Approximate values: calculated results with some random noise added.

The approximate HSE functional places the transition level below conduction band (+2/+1) for La_Hf-Y_Hf in hafnium oxide (HfO₂) (Pca2₁, no. 29) (remark: the host may rearrange around La_Hf–Y_Hf(+2); the host may rearrange around La_Hf–Y_Hf(+1)) at 6.0 eV.
As for largely disordered La on amorphous HfO2 (remark: a learned potential made the glass), the unrelaxed work of separation with approximate r²SCAN comes out at 3.5 J/m².
For amorphous SiO₂ with a Ru₃Zn overlayer (remark: a learned potential made the glass), the approximate r²SCAN unrelaxed work of separation is 1.19 J/m².
In the case of P_C-Nᵢ in 4H-silicon carbide, the metastable transition level above valence band (+2/+1) from approximate r²SCAN is 0.62 eV.
